Machine-learning estimates, not calculations

At the estimated HSE06 level, the Cd(La)-Be(La) associate in hexagonal La₂O₃ shows a binding energy of the complex (positive = bound) for Be(La)[+] + Cd(La)[-] -> (Be(La)-Cd(La))[0] of 0.67 eV.

According to ML-estimated HSE06, C on Ti's site next to N on O's site in anatase TiO2 [I41/amd] has a binding energy of the complex (positive = bound) for neutral defects of 1.27 eV.

According to ML-estimated HSE06, the Vac(Si)-N(O) associate in quartz (SiO₂) [P3₂21, no. 154] has a binding energy of the complex (positive = bound) for neutral defects of 3.3 eV.

At the ML-HSE06 level, the Cᵢ-Ti(Si) associate in β-Si₃N₄ shows a binding energy of the complex (positive = bound) for neutral defects of 0.83 eV.

At the ML-estimated HSE06 level, the Oᵢ-Crᵢ associate in Ge shows a binding energy of the complex (positive = bound) for Crᵢ[2+] + Oᵢ[0] -> (Crᵢ-Oᵢ)[2+] of 0.59 eV.

At the surrogate HSE06 level, the P(O)-Ge(In) associate in InGaZnO₄ [P2/m, no. 10] (compositionally ordered alloy) shows a binding energy of the complex (positive = bound) for Ge(In)[+] + P(O)[+] -> (Ge(In)-P(O))[2+] of 0.23 eV.

According to surrogate HSE06, interstitial Be next to interstitial Mn in diamond cubic Si [Fd-3m] has a binding energy of the complex (positive = bound) for Fermi level at the valence band maximum of -0.2 eV.

At the ML-predicted HSE06 level, the Kᵢ-Zn(Al) associate in α-Al₂O₃ shows a binding energy of the complex (positive = bound) for Fermi level at the valence band maximum of 0.06 eV.

At the ML-estimated HSE06 level, the S(As)-Hf(In) associate in CuAu-I ordered InGaAs₂ (compositionally ordered alloy) shows a binding energy of the complex (positive = bound) for neutral defects of -0.19 eV.

At the ML-HSE06 level, the Vac(Si)-Pd(Ge) associate in zinc-blende SiGe (compositionally ordered alloy) shows a binding energy of the complex (positive = bound) for Pd(Ge)[-] + Vac(Si)[-] -> (Pd(Ge)-Vac(Si))[2-] of 1.68 eV.

At the ML-HSE06 level, the Vac(B)-Na(B) associate in hexagonal BN shows a binding energy of the complex (positive = bound) for Na(B)[0] + Vac(B)[-] -> (Na(B)-Vac(B))[-] of 4.29 eV.

At the ML-predicted HSE06 level, the Crᵢ-Ca(Hf) associate in baddeleyite-type HfO₂ shows a binding energy of the complex (positive = bound) for neutral defects of 5.62 eV.

According to ML-estimated HSE06, an aluminum dopant on a cerium site paired with an iron dopant on a cerium site in ceria (CeO2) has a binding energy of the complex (positive = bound) for neutral defects of 0.7 eV.

At the ML-predicted HSE06 level, the Hᵢ-Ge(Si) associate in 4H-SiC shows a binding energy of the complex (positive = bound) for Ge(Si)[0] + Hᵢ[-] -> (Ge(Si)-Hᵢ)[-] of -0.02 eV.

At the ML-predicted HSE06 level, the Beᵢ-Vac(Hf) associate in HfZrO₄ [Pc, no. 7] (compositionally ordered alloy) shows a binding energy of the complex (positive = bound) for Vac(Hf)[-] + Beᵢ[2+] -> (Vac(Hf)-Beᵢ)[+] of 2.29 eV.

According to surrogate HSE06, the S(Se)-La(W) associate in 2H-WSe₂ [P6₃/mmc, no. 194] has a binding energy of the complex (positive = bound) for La(W)[-] + S(Se)[0] -> (La(W)-S(Se))[-] of 0.3 eV.

At the surrogate HSE06 level, the Sn(Ga)-As(Ga) associate in monoclinic Ga₂O₃ shows a binding energy of the complex (positive = bound) for Fermi level in the middle of the gap of -0.67 eV.

At the estimated HSE06 level, B on In's site next to F on P's site in zinc-blende InP [F-43m] shows a binding energy of the complex (positive = bound) for B(In)[0] + F(P)[0] -> (B(In)-F(P))[0] of 0.7 eV.

According to surrogate HSE06, the Coᵢ-C(N) associate in GaN has a binding energy of the complex (positive = bound) for Fermi level at the valence band maximum of 1.29 eV.

According to ML-HSE06, Zn on C's site next to interstitial C in C [Fd-3m] has a binding energy of the complex (positive = bound) for neutral defects of 4.73 eV.

At the estimated HSE06 level, the Cuᵢ-Crᵢ associate in Si₂N₂O [Cmc2₁, no. 36] shows a binding energy of the complex (positive = bound) for Crᵢ[+] + Cuᵢ[+] -> (Crᵢ-Cuᵢ)[2+] of -0.4 eV.

At the ML-predicted HSE06 level, the Mnᵢ-Vac(Ga) associate in GaAs shows a binding energy of the complex (positive = bound) for Vac(Ga)[-] + Mnᵢ[2+] -> (Vac(Ga)-Mnᵢ)[+] of 1.97 eV.

According to ML-estimated HSE06, the Crᵢ-Te(S) associate in molybdenite (MoS₂) [P6₃/mmc, no. 194] has a binding energy of the complex (positive = bound) for neutral defects of 0.03 eV.

According to ML-estimated HSE06, the Zn(In)-Cl(O) associate in bixbyite In₂O₃ [Ia3̄, no. 206] has a binding energy of the complex (positive = bound) for Cl(O)[+] + Zn(In)[0] -> (Cl(O)-Zn(In))[+] of 0.68 eV.